Machine-learning estimates, not calculations

formula; functional; remark; result
Pbcn FeAl3Si2(110) on Pm-3m NbRh3(111); estimated r2SCAN+rVV10; -; work of separation per unit area 4.26 J/m2
Ni₃Se₂(101̄1)/SrCaGe(100); estimated r2SCAN+rVV10; this method failed a lab check: work of separation; work of separation per unit area 1.17 J/m2
Ti₃AlC(100)/SrSnO₃(010); estimated r2SCAN+rVV10; this method failed a lab check: work of separation; work of separation per unit area 3.49 J/m2
Cu(110)/Ta₃AlC₂(0001); estimated r2SCAN+rVV10; -; work of separation per unit area 4 J/m2
OsO₂(110) covered by CuPd(110); estimated r2SCAN+rVV10; this method has passed no lab check, and failed one on pairs that react; interface separation energy 1.87 J/m2
Ta(110)/LaNi₂(111); estimated r2SCAN+rVV10; -; work of separation per unit area 2.88 J/m2
P63/mmc Ru(10-10) on I4/mmm Pt2Si(112); estimated r2SCAN+rVV10; -; work of separation per unit area 4.8 J/m2
Ti(101̄1)/MoN(112̄0); estimated r2SCAN+rVV10; -; work of separation per unit area 5.27 J/m2